ML-r²SCAN+rVV10 predicts that the 1L ZrS$_2$/IrO$_2$ (110) interface has an unrelaxed work of adhesion of 0.4 J/m².

ML-r²SCAN+rVV10 gives monolayer InSe on Bi(01-12) an unrelaxed work of adhesion of 0.3 J/m².